Within ML-r²SCAN, Au<sub>17</sub>C<sub>18</sub>OsZr<sub>36</sub> in P-6m2 is found to have an incompressibility of 157 GPa. Within ML-r2SCAN+rVV10, Ba<sub>5</sub>LaSe<sub>6</sub> in C2/m is found to have an incompressibility of 45 GPa.